Approximate values from a learned model for possibly hypothetical materials:

ML-HSE06 gives hexagonal Ba3Ca3Ti8Sb8O42 in P6_3 an estimated VBM–CBM gap of 4.22 eV. ML-r2SCAN predicts that Ca2InSi in Amm2 has a shear modulus μ of 32.9 GPa. ML-r²SCAN+rVV10 with HSE06 band edges gives a film of SiS2 (010) on CsBr (110) a valence band step from CsBr to SiS2 of -0.70 eV. ML-r²SCAN+rVV10 with HSE06 band edges gives CaS (100) contacted by SrTl (100) (remark: this method failed a lab check) an n-type Schottky barrier height of 0.79 eV. ML-r2SCAN gives rhombohedral NaTcO3 in R-3 an unscreened plasma frequency of 0.92 eV. ML-r²SCAN+rVV10 gives C7H10NO6Sb in R3m a ΔHf of -0.57 eV per atom. ML-r²SCAN+rVV10 gives triclinic C4H5N3I2 in P-1 an estimated VBM–CBM gap of 2.61 eV. ML-r²SCAN+rVV10 gives glassy Ti0.75Ba0.25O1.75 (remark: a learned potential made the glass) a formation energy per atom of -3.38 eV per atom. an ML model of a dielectric-dependent hybrid + spin-orbit coupling gives the PbSnO3/PbZrO3 heterojunction, (001) orientation, at the in-plane lattice constant of SrSnO3 (remark: this method failed a lab check) a conduction band step from PbSnO3 to PbZrO3 of 0.68 eV. ML-r²SCANh gives monoclinic CdGaAlGeAs4 in Pc an estimated VBM–CBM gap of 1.46 eV. ML-r2SCAN gives hexagonal Sr2TiSn2O8 in P6_3mc a total (electronic + ionic) dielectric constant of 13.1. ML-r2SCAN predicts that tetragonal ScTaFe5Ge5 in I-42m has a resistivity ρ at 300 K of 136 μΩ-cm. ML-r²SCAN+rVV10 predicts that rhombohedral N2CPt2 in R-3m has a ΔHf of 0.19 eV per atom. ML-r2SCAN gives rhombohedral HgIn4As4Se in R3m an unscreened plasma frequency of 0.76 eV. ML-r²SCAN+rVV10 with HSE06 band edges gives Pnma SrSnO3(001) on Fm-3m HgF2(110) a valence band step from HgF2 to SrSnO3 of 1.19 eV. ML-r2SCAN gives hexagonal Al4GeC4 in P6_3mc an estimated VBM–CBM gap of 1.24 eV. ML-r²SCAN+U predicts that the (0001) surface of rhombohedral InNiAsO4 in R-3 has a surface energy of 0.15 J/m^2. ML-r²SCAN+rVV10 gives NiTe2/single-layer WSSe (Se side down) a work per unit area to rigidly separate the interface of 0.30 J/m^2. ML-r²SCAN with hybrid band edges predicts that a Hf0.9Si0.1O2/single-layer WSe2 gate stack (remark: a learned potential made the glass; this method failed a lab check) has a conduction band step from WSe2 to Hf0.9Si0.1O2 of 1.54 eV. ML-r2SCAN predicts that Au and Be on each other's sites in SrAuBe in P-62m (charge: 0) has a formation energy of a close antisite pair of 0.50 eV. ML-r²SCAN+rVV10 gives glassy Ga34S9Si57 (remark: a learned potential made the glass) a volumetric mass density of 3.91 g/cm3. an ML model of a learned potential predicts that glassy Al0.58Si0.42O1.71 has a volumetric mass density of 2.56 g/cm3. ML-r²SCAN+rVV10 gives 2L-TaNiTe5 (remark: this method failed a lab check) a reversible work of separation per unit interface area of 0.347 J/m^2. ML-r²SCAN+rVV10 gives the (112) surface of PdMo5 in Cmmm a surface energy of 3.10 J/m^2. ML-PBEsol + spin-orbit coupling predicts that LuPtCa in P-62m has a resistivity ρ at 300 K of 77 μΩ-cm. ML-r²SCAN+rVV10 gives the (110) surface of cubic RhPSe in P2_13 a surface energy of 1.79 J/m^2. ML-r²SCAN+rVV10 with HSE06 band edges predicts that In (101)/single-layer SnS2 (remark: this method failed a lab check) has an n-type Schottky barrier height of 0.16 eV. ML-r²SCAN+U and HSE06 gives orthorhombic LiMoSb2O8 in Cmmm a total (electronic + ionic) dielectric constant of 20.6. ML-r2SCAN predicts that pašavaite (Pd3Pb2Te2) has a ΔHf of -0.38 eV per atom. ML-r²SCAN and r²SCAN+rVV10 predicts that triclinic FrYSc3BiTe8 in P-1 has a total (electronic + ionic) dielectric constant of 18.0. ML-r2SCAN gives orthorhombic LaZnInS3 in Pnma a me* of 0.84 m_e. ML-r2SCAN gives BaMg on top of SiO2 (remark: a learned potential made the glass) an unrelaxed Wad of 2.49 J/m^2.